Predictions of a model fitted to DFT (not first-principles results):

With ML-r2SCAN meta-GGA, we obtain for a neutral O vacancy in SiO2 (space group P61) (O-rich) an E_f of 5.62 eV.
With ML-r2SCAN meta-GGA, we obtain for the neutral Se vacancy in Ti2Pt10SeS11 (space group I4mm) (μ_Se at the Se-rich limit) an E_f of 2.76 eV.
Calculations on the neutral Sn vacancy in Sr3Al2Sn2 (space group Immm) (μ_Sn at the Sn-rich limit) with ML-r2SCAN meta-GGA yield an E_f of 2.85 eV.
With ML-r2SCAN meta-GGA, we obtain for the neutral Ge vacancy in Sn5Ge4 (space group I-4m2) (μ_Ge at the Ge-rich limit) an E_f of 1.68 eV.